Approximate values: calculated results with some random noise added.

The value we adopt for the approximate r²SCAN energy relative to the main interface site (in place of Si, in the third atomic layer of Si) of P in place of Ge or Si at the interface of Ge on Si(110) (1.59×10¹⁴ per cm²) is about 0.01 eV.
In the case of substitutional Pb on the Ge site at the GaAs/Ge(110) interface (impurity sheet density 1.46×10¹⁴ cm⁻²), the energy relative to the main interface site (in place of Ge, in the first atomic layer of Ge) from approximate HSE06 is 0.01 eV.
The approximate HSE06 number for the energy relative to the main interface site (in place of Ga, in the second atomic layer of GaSb) of B in place of Ga at the interface of InAs on GaSb(001) (1.33×10¹⁴ per cm²) is 0.03 eV.
Applied to In in place of Ge or Si at the interface of Si0.75Ge0.25 on Si(110) (1.19×10¹⁴ per cm²) (remark: the alloy is an ordered stand-in), approximate HSE06 gives the energy relative to the main interface site (in place of Si, in the first atomic layer of Si0.75Ge0.25) as 0.03 eV.
If approximate r²SCAN is used for substitutional In on Ge or Si sites at the Si₀.₅Ge₀.₅/Si(001) interface (impurity sheet density 1.69×10¹⁴ cm⁻²) (remark: the alloy is an ordered stand-in), the resulting energy relative to the main interface site (in place of Si, in the interior of Si0.5Ge0.5) is -0.10 eV.
In approximate r²SCAN, the energy relative to the main interface site (in place of In, in the interior of In0.5Al0.5As) associated with the Sc-on-Al or Sc-on-In substitutional defect at the interface of In₀.₅Al₀.₅As on (001) InP (impurity sheet density 1.43×10¹⁴ cm⁻²) is about 0.27 eV.
The short answer is that the approximate r²SCAN energy relative to the main interface site (in place of Ga, in the fourth atomic layer of GaAs) for the In-on-Al or In-on-Ga substitutional defect at the interface of Al₀.₅Ga₀.₅As on (001) GaAs (impurity sheet density 1.56×10¹⁴ cm⁻²) is about 0.06 eV.
